Estimated by a model fitted to DFT

According to ML-estimated hybrid DFT (HSE06), N migration by the interstitial mechanism in Y3Al5O12 (Ia-3d) (garnet, charge -3) has a migration barrier of 1.52 eV.
According to ML-predicted hybrid DFT (HSE06), Bi on Si's site next to interstitial Fe in 4H-SiC (P63mc) has a binding energy of the complex (Bi<sub>Si</sub><sup>×</sup> + Fe<sub>i</sub><sup>×</sup> -> (Bi<sub>Si</sub>-Fe<sub>i</sub>)<sup>×</sup>, isolated defects minus complex) of 0.74 eV.
At the estimated hybrid DFT (HSE06) level, the H–Cu complex (H<sub>i</sub>–Cu<sub>i</sub>) in α-quartz SiO<sub>2</sub> (P3<sub>2</sub>21, No. 154) (remark: shallow levels aren't counted) shows a (0/2+) level's depth below the conduction band minimum of 4.36 eV.
According to ML-hybrid DFT (HSE06), Sc on Hf's site next to interstitial Co in monoclinic HfO2 (P21/c) has a binding energy of the complex (Sc<sub>Hf</sub>′ + Co<sub>i</sub><sup>•••</sup> -> (Sc<sub>Hf</sub>-Co<sub>i</sub>)<sup>••</sup>, isolated defects minus complex) of 1.16 eV.